Estimates for ideal, clean interfaces

trigonal Pr₂O₃(0001) on a rhombohedral SrCN₂(011̄2) substrate; estimated r2SCAN+rVV10; work of separation (WoS) 0.93 J/m^2
Ce(001) coating on sinoite-type Si₂N₂O(110); estimated r2SCAN+rVV10 (remark: this method failed its lab check); interfacial cleavage energy 2.52 J/m^2
Pm-3m AuZn(110) on Pm-3m Sc3InN(110); estimated r2SCAN+rVV10; work of separation (WoS) 2.54 J/m^2
cubic InSb(111)A on a trigonal PtS₂(0001) substrate; estimated r2SCAN+rVV10; work of separation (WoS) 0.39 J/m^2
hexagonal Ru₇B₃(101̄0) on a trigonal BeF₂(101̄0) substrate; estimated r2SCAN+rVV10 (remark: this method failed a lab check: work of separation); work of separation (WoS) 0.94 J/m^2
Cu₃Au(111) coating on Mn5Si3-type Ti₅Si₃(101̄0); estimated r2SCAN+rVV10 (remark: this method has passed no lab check, and failed one on pairs that react); interfacial cleavage energy 3.23 J/m^2
trigonal IrGe₄(0001) on a cubic TiC(100) substrate; estimated r2SCAN+rVV10; work of separation (WoS) 2.07 J/m^2
tetragonal FePt(100) on a cubic ZrOS(110) substrate; estimated r2SCAN+rVV10 (remark: this method failed a lab check: work of separation); work of separation (WoS) 1.72 J/m^2
TiAl(101) coating on B-terminated aluminium diboride-type TaB₂(0001); estimated r2SCAN+rVV10 (remark: this method has passed no lab check, and failed one on pairs that react); interfacial cleavage energy 4.16 J/m^2
cubic LaSn₃(110) on a cubic Mo₃Ge(110) substrate; estimated r2SCAN+rVV10; work of separation (WoS) 3.67 J/m^2
tetragonal CoPt(001) on a tetragonal CuMnAs(100) substrate; estimated r2SCAN+rVV10; work of separation (WoS) 3.74 J/m^2
cubic Si(110) on a rhombohedral Bi₂Te₂S(0001) substrate; estimated r2SCAN+rVV10; work of separation (WoS) 0.38 J/m^2
η′-Cu₆Sn₅(110) on an orthorhombic Sr₂Ge(001) substrate; estimated r2SCAN+rVV10 (remark: this method failed a lab check: work of separation); work of separation (WoS) 1.5 J/m^2
Ca(111) coating on ZrO₂(111) (baddeleyite type); estimated r2SCAN+rVV10 (remark: this method failed a lab check: a work of adhesion's change between two substrates); interfacial cleavage energy 1.44 J/m^2
rhombohedral NaHoS₂(101̄1) on a cubic Mg₂Ge(111) substrate; estimated r2SCAN+rVV10; work of separation (WoS) 0.71 J/m^2
rhombohedral BaSnF₆(011̄2) on a pyrochlore Gd₂Ti₂O₇(110) substrate; estimated r2SCAN+rVV10; work of separation (WoS) 0.89 J/m^2
orthorhombic Y₃Ge₅(011) on a cubic AlAs(100) substrate; estimated r2SCAN+rVV10 (remark: this method failed a lab check: work of separation); work of separation (WoS) 1.62 J/m^2
Cmcm SnSe(010) on P-3m1 Ba5Nb4O15(0001); estimated r2SCAN+rVV10; work of separation (WoS) 0.44 J/m^2
P213 PtAl(110) on Fm-3m LiCl(100); estimated r2SCAN+rVV10 (remark: this method failed a lab check: work of separation); work of separation (WoS) 0.45 J/m^2
cubic NaCl(100) on a tetragonal BaTe₃(001) substrate; estimated r2SCAN+rVV10; work of separation (WoS) 0.17 J/m^2
monoclinic Ni₃Sn₄(100) on a hexagonal VB₂(101̄1) substrate; estimated r2SCAN+rVV10; work of separation (WoS) 3.06 J/m^2
α-V₃S(110) on a bcc Na(100) substrate; estimated r2SCAN+rVV10; work of separation (WoS) 0.95 J/m^2
cubic HfC(100) on an orthorhombic Ba₂ZnSb₂(010) substrate; estimated r2SCAN+rVV10 (remark: this method failed a lab check: work of separation); work of separation (WoS) 0.81 J/m^2
Fd-3m Y2Ti2O7(100) on Fm-3m NaF(100); estimated r2SCAN+rVV10; work of separation (WoS) 0.42 J/m^2
body-centered tetragonal In(101) on a rhombohedral CdCl₂(0001) substrate; estimated r2SCAN+rVV10 (remark: this method failed a lab check: work of separation); work of separation (WoS) 0.24 J/m^2
Ga(010) coating on rutile-type ZnF₂(100); estimated r2SCAN+rVV10 (remark: this method has passed no lab check, and failed one on pairs that react); interfacial cleavage energy 1.05 J/m^2
rhombohedral CuRhO₂(101̄4) on a rhombohedral CuInO₂(011̄2) substrate; estimated r2SCAN+rVV10; work of separation (WoS) 1.21 J/m^2
R-3m Y2C(10-14) on Im-3m W(110); estimated r2SCAN+rVV10; work of separation (WoS) 2.94 J/m^2
tetragonal Hf₃Te₂(001) on a tetragonal Ta₂Ni(110) substrate; estimated r2SCAN+rVV10; work of separation (WoS) 1.89 J/m^2
I-42d CuAlS2(101) on Fm-3m KCl(100); estimated r2SCAN+rVV10; work of separation (WoS) 0.31 J/m^2
D0a TaNi₃(010) on a monoclinic ZrO₂(110) substrate; estimated r2SCAN+rVV10 (remark: this method failed a lab check: work of separation); work of separation (WoS) 2.15 J/m^2
vacancy-ordered double perovskite Cs₂ZrCl₆(100) on a trigonal CaCd₂P₂(0001) substrate; estimated r2SCAN+rVV10; work of separation (WoS) 0.2 J/m^2